A machine-learned model estimated all of the following values to approximate the stated functional; they are not calculations or measurements. Some random noise has been added.

The relaxed work of separation that ML-estimated r2SCAN assigns to the Pd(001)/rutile-type RuO2(100) interface with S at 10.8 atoms per nm² (remark: not checked against measurements) is about 0.2 J/m².
System: an interface holding B at an areal density of 5.1 nm^-2 between CoAl(110) and TaN(11-20) (ε-TaN structure) (remark: not checked against measurements); functional: ML-estimated r2SCAN; impurity-modified work of separation: 1.9 J/m2.
System: Ru(0001) on B-type pentoxide-type Nb2O5(111) with 6.0e14 atoms/cm² of S where the two meet (remark: not checked against measurements); functional: ML-estimated r2SCAN; relaxed film-substrate work of separation: 0.1 J/m2.
ML-estimated r2SCAN+rVV10 predicts the relaxed separation energy per unit area for rock salt-type MgO(110) coated with Pt(001), with H at 1/3 monolayer coverage at the boundary (remark: this method failed a lab check: a work of adhesion's change between two substrates) to be about 2.0 J/m2.
ML-estimated r2SCAN+rVV10 | the K(110)/MoC(10-11) (tungsten carbide structure) junction incorporating 8.3e14 S atoms per square centimetre (remark: this method has passed no lab check, and failed one on pairs that react) | relaxed separation work | 1.7 J/m2
Q: What is the ML-estimated r2SCAN relaxed adhesion energy (work per area to split the interface, minimized over which surface keeps the impurity) for the Ni(111)/ZrO2(001) (tetragonal zirconia structure) boundary decorated with 12.9 F atoms per square nanometre (remark: not checked against measurements)? A: 0.5 J/m².
The ML-estimated r2SCAN+rVV10 result for the work of separation (relaxed separated slabs minus the joined interface, per unit area, with the impurity on its preferred side) of a film of CuAu(101) on MoB(112) (α-MoB structure) with F at 0.42 monolayer coverage at the interface (remark: this method has passed no lab check, and failed one on pairs that react) is about 1.0 J/m².
The short answer is that the ML-estimated r2SCAN+rVV10 relaxed work of adhesion for Mo(110) on LaScO3(001) (orthorhombic perovskite structure) with 13.9 B atoms per square nanometre trapped beneath the film (remark: this method failed a lab check: a work of adhesion's change between two substrates) is 1.9 J/m2.
The ML-estimated r2SCAN result for the relaxed work of separation (impurity left on the energetically preferred surface) of a film of V(110) on X1 oxyorthosilicate-type La2SiO5(-101) with F at 5.5 atoms per nm² at the interface (remark: not checked against measurements) is 1.1 J/m².
